the Si/InAs0.75Sb0.25 heterojunction grown on InAs(001) was studied in ML-HSE06 + spin-orbit coupling (remark: this method failed a lab check), where its hole barrier from Si into InAs0.75Sb0.25 equals -0.06 eV.
Li6Ti3Ge2Te5O26 (I4mm) (at 300 K) was studied in ML-r²SCAN, where its lattice contribution to thermal conductivity in the isotopically pure limit equals 3.4 W m⁻¹ K⁻¹.